Machine-learning estimates, not calculations

crystal; theory; W_sep [J/m²]
P4/mbm V3B2(201) on Pm-3m SrHg(100); ML-predicted r2SCAN+rVV10; 1.94
Nb3Al2C(100) [P4132]/BaPd(010) [Cmcm] junction; ML-predicted r2SCAN+rVV10; 1.75